None of the values below was calculated or measured; each is a machine-learned estimate of what the named method would yield. Some random noise has been added.

Method: ML-HSE06; property: pairing energy for neutral defects (energy released on pairing); structure: the copper-zirconium pair (Cu_{i}–Zr_{Al}) in θ-alumina; value: 0.5 eV.
We report the ML-r2SCAN energy of segregation (dopant at the optimal interface site minus dopant in the semiconductor) for one H atom in an interstitial position at the interface that Ge (110) forms with GdSi (FeB type) (remark: an idealized interface) as -1.38 eV.
The ML-HSE06 value of the sequential binding energy (energy with which the preformed neutral cluster holds one further neutral interstitial) for interstitial Ta trapped by a monovacancy with one Te substituted in its first shell in diamond cubic Si (Fd-3m) is 3.1 eV.
For the Ru (0001)/PbO (001) interface with 7.4e14 atoms/cm² of F (remark: not checked against measurements), ML-r2SCAN gives the relaxed work of adhesion as 0.6 J m⁻².
Within the ML-HSE06 approximation, the Eb (> 0 is attractive) for neutral defects for the Zn–Sc complex (Zn_i–Sc_i) in diamond cubic elemental silicon (Fd-3m, #227) takes the value 0.96 eV.
Question: For the Ni (111)/tetragonal zirconia-type ZrO2 (101) boundary decorated with 0.33 ML of S (remark: not checked against measurements), what is the relaxed work of separation in ML-r2SCAN? Answer: about 0.1 J m⁻².
[ML-r2SCAN] The film-substrate work of separation (including relaxation, with the impurity remaining on the surface where it is more stable) for Pd2Si (0001) coated with Au (001), with F at an areal density of 5.5 nm^-2 at the boundary (remark: not checked against measurements) is about 0.61 J m⁻².
Modelling the (O_i + Cl_i) complex in diamond cubic elemental silicon (Fd-3m, No. 227) with ML-HSE06, one finds that the binding energy (positive if they attract) (between neutral defects) is 0.4 eV.
In the ML-r2SCAN+rVV10 description of the Ir (111)/ReB2 (10-10) stack with O at an areal density of 11.6 nm^-2 between the layers (remark: this method has passed no lab check, and failed one on pairs that react), the relaxed separation work is 1.0 J m⁻².
